ML estimates for known or invented materials

formula & space group & system & method & remark & result \\
\hline
C₂H₈Ir₂S₂Mg₂ & Pbca, #61 & - & ML-r²SCAN with spin–orbit coupling & - & conduction spin splitting coefficient α 0.0000 eV Å \\
La(BH4)3 & Fm-3c & - & ML-HSE06 & - & predicted least direct gap 6.26 eV \\
Sr4N2BrF & R-3m & - & ML-r²SCAN shifted to the HSE06 gap & - & birefringence at long wavelengths 0.0268 \\
TiMnPbO4 & R3c & - & ML-r²SCAN & - & Young's modulus 92 GPa \\
Cu₄OF₆ & P4₂/nmc, #137 & - & ML-r²SCAN+U & - & hole mass (along c) 10.7 m_e \\
Rh7Sb & Fm-3m & - & ML-r²SCAN & - & sunlight absorbed by an opaque piece 24.1 % \\
hafnium diantimonide (HfSb₂) & C2/m, #12 & - & ML-r²SCAN & - & elastic constant (C66) 54.4 GPa \\
Ti₂FeB & Pnma, #62 & - & ML-r²SCAN & probably metallic, and in good metals electrons carry most of the heat & minimum lattice thermal conductivity 1.69 W/(m K) \\
Zr₁₈GaNi₂Sb₃ & Pnnm, #58 & - & ML-r²SCAN & - & interband ε2 (0.5 eV) 88 \\
a-Zr₈₁H₁₉ (at.%, mass density 2.191 g cm⁻³) & - & - & ML-r²SCAN+rVV10 & a learned potential made the glass; the potential biases the coordination & mean coordination 8.9 \\
CdBr₂ (0001) [P6₃mc] [4H polytype] covered by Bi₂O₂Se (101) [I4/mmm] & - & - & ML-r²SCAN+rVV10 & - & interface dipole 0.04 eV \\
In₆Ge₄Sb₄Te₇Se₆O₃ & P1̄, #2 & - & ML-r²SCAN+rVV10 & - & gap slope with pressure -89 meV/GPa \\
SrPdZnSn2 & I-4m2 & - & ML-r²SCAN & - & cohesive energy 3.33 eV/atom \\
K2NaIn3Te2S4 & P21 & - & ML-r²SCAN+rVV10 & - & predicted gap slope with log volume -1.09 eV \\
CdIn4Sb4S & R3m & (01-15) surface, from the bulk band edges & ML-HSE06 & - & electron affinity 4.44 eV \\
Tl₂CoMo₂O₈ & P3m1, #156 & - & ML-r²SCAN shifted to the HSE06 gap & - & refractive index at 589 nm 2.18 \\
Zr₃NiAu₂GeIn₂ & Pm, #6 & - & ML-r²SCAN & - & elastic constant (C13) 99 GPa \\
Fe₉₀Si₃B₇ metallic glass (at.%) & - & - & ML-r²SCAN & a learned potential made the glass & mean coordination 12.5 \\
KAgCoCl₄ & I4̄, #82 & - & ML-r²SCAN+U+rVV10 shifted to the HSE06 gap & - & refractive index at 589 nm (across c) 1.75 \\
lanthanum orthovanadate (LaVO₄) & Pbcn, #60 & - & ML-r²SCAN & - & isochoric specific heat at 298 K 0.448 J/(g K) \\
La₈RuTi₂ & P6̄2m, #189 & - & ML-r²SCAN & - & interband ε2 (5 eV) 4.62 \\
TiPtSn & F4̄3m, #216 & - & ML-HSE06 & - & predicted least direct gap with spin-orbit coupling 2.09 eV \\
CaNd2AsO4 & C2 & - & ML-r²SCAN+U & - & elastic constant (C12) 65 GPa \\
TiZn₂ & P6₃/mmc, #194 & - & ML-r²SCAN & - & hydrostatic bulk modulus 119 GPa \\